Compound & Symmetry & System & Method & Remark & Result \\
\hline
amorphous In$_{0.62}$Ge$_{0.24}$Y$_{0.14}$O$_{1.62}$ & - & - & ML-r2SCAN+rVV10 & a learned potential made the glass & elastic modulus 101 GPa \\
Co6 Si4 Tm1 (10$\bar{1}$0) surface & P$\bar{6}$m2 & - & ML-r²SCAN & - & E$_{vac}$ − E$_F$ 4.15 eV \\
In4SeS3 & Pmn21 & In on S's site, in the growth that favours it most & ML-r2SCAN with HSE06 band edges & further charges may be stable & E$_{form}$ (E$_F$ at midgap) 1.09 eV \\
BaLa$_2$F$_8$ & C2/m & - & ML-HSE & - & high-frequency dielectric constant ε$_∞$ 2.45 \\
V$_7$Se$_2$(0 1 2) surface & P2$_1$/c & - & ML-r²SCAN & - & γ$_{surf}$ 1.62 J m-2 \\
single-layer h-BN/Mg(10-10) interface & - & - & ML-r2SCAN+rVV10 & - & work per unit area to rigidly separate the interface 0.20 J m-2 \\
CuMn$_2$Ge & P4/mmm & - & ML-r²SCAN & - & formation energy from the elements -0.12 eV atom⁻¹ \\
a-Si$_{0.7}$Sc$_{0.3}$O$_{1.35}$N$_{0.34}$ on top of GaN & - & - & ML-r2SCAN with hybrid band edges & a learned potential made the glass; this method failed a lab check & conduction band offset (CBO, barrier for electrons) 2.95 eV \\